monoclinic Cd4Hg5S17Zn8 in Pm was studied in ML-DD-RSH-CAM with spin-orbit coupling, where its predicted VBM–CBM gap equals 2.4 eV.
A (112)-oriented surface of triclinic Ga2O14Sb4Sr in P-1 was studied in ML-r2SCAN meta-GGA, where its surface energy γ equals 1.1 J/m².
Within ML-r2SCAN+rVV10, a (100)-oriented surface of monoclinic CaCrGeRb2Se7Th in P2/m is found to have a valence band maximum below the vacuum level of 3.3 eV.
Within ML-HSE06+SOC, the interface of Si0.0625Ge0.9375 with Zn0.875Cd0.125S0.25Se0.75, (001) orientation, at the in-plane lattice constant of Si0.3125Ge0.6875 (remark: this method failed a lab check) is found to have a conduction band discontinuity ΔE_c (positive if higher in the second layer) of -0.1 eV.
Within ML-r2SCAN meta-GGA, GeSiB5 in Cm (at 300 K) is found to have a monoisotopic lattice thermal conductivity of 75 W/mK.
Within ML-r2SCAN+rVV10, triclinic C14H15ClN2O2S in P-1 is found to have a m_e* of 7 m_0.
Within ML-r2SCAN with HSE06 band edges, O-terminated diamond(111) covered by Nb2AlC (remark: this method failed a lab check) is found to have an n-type barrier height of 3.8 eV.
A (110)-oriented surface of cubic AlAuCuHf in F-43m was studied in ML-r2SCAN meta-GGA, where its electron work function equals 4.5 eV.
Within ML-r2SCAN meta-GGA, the (0001) surface of FeRu3 in P63/mmc is found to have an electron work function of 4.9 eV.
rhombohedral As3In2Li3O12 in R-3c was studied in ML-HSE06 hybrid DFT, where its predicted VBM–CBM gap equals 4.6 eV.
Within an ML model of a dielectric-dependent hybrid+SOC, the interface of SrZr0.75Ti0.25O3 with Ba0.5Pb0.5Hf0.5Ti0.5O3, (001) orientation, at the in-plane lattice constant of BaSnO3 (remark: this method failed a lab check) is found to have a conduction band discontinuity ΔE_c (positive if higher in the second layer) of -0.3 eV.
Within ML-HSE06+SOC, Ge/GaAs0.8125P0.1875 on GaP(001) (remark: this method failed a lab check) is found to have a valence band discontinuity ΔE_v (positive if higher in the first layer) of 0.7 eV.
Within an ML model of a dielectric-dependent hybrid+SOC, the interface of PbHfO3 with Ca0.5Pb0.5Sn0.5Ti0.5O3, (001) orientation, at the in-plane lattice constant of LaSc0.5Lu0.5O3 (remark: this method failed a lab check) is found to have a conduction band discontinuity ΔE_c (positive if higher in the second layer) of 0.1 eV.
Within ML-r2SCAN+rVV10 with HSE06 band edges, monolayer BiOCl on AuAl2(111) (remark: this method failed a lab check) is found to have an n-type barrier height of -0.4 eV.
a-Ti0.92Al0.08O1.238N0.481 was studied in ML-r2SCAN meta-GGA (remark: a learned potential made the glass), where its formation energy equals -2.1 eV/atom.
K2Rh3Ge3 in Cmcm was studied in ML-r2SCAN meta-GGA, where its ΔH_f equals -0.4 eV/atom.
Within ML-r2SCAN+rVV10 with HSE06 band edges, Ac on Bi's site in BaMg2Bi2 in P-3m1 (in the growth that favours it most) (remark: further charges may be stable) is found to have a defect formation energy with E_F halfway between the VBM and CBM of 2.7 eV.
Within ML-r2SCAN with hybrid band edges, amorphous B0.6Ti0.4O1.24N0.31 on GaN (remark: a learned potential made the glass; this method failed a lab check) is found to have a conduction band discontinuity (insulator relative to the semiconductor) of 1.4 eV.
Within ML-r2SCAN meta-GGA, amorphous Fe83Ni10Ti7 (remark: a learned potential made the glass; the modulus is about 15% above a fully relaxed glass's) is found to have a Young's modulus of 142 GPa.
Within ML-r2SCAN meta-GGA, tetragonal Ni2Rh7Sn3Y6 in I4/mmm is found to have a modulus of rigidity (G) of 46 GPa.
Within ML-r2SCAN meta-GGA, monoclinic Br4Cl2GdLi3 in C2 is found to have a hole effective mass m_p* of 2.0 m_0.
The (110) surface of In8As7N in F-43m was studied in ML-BEEF-vdW, on RPBE's structures, where its BEEF-vdW hydrogen adsorption energy E_ads equals -0.3 eV.
Within ML-r2SCAN meta-GGA, rhombohedral Ca2O16Ti7 in R-3 is found to have a static k value of 70.
Within ML-r2SCAN meta-GGA, ZrRe in Cmmm is found to have a predicted VBM–CBM gap of 0.0 eV.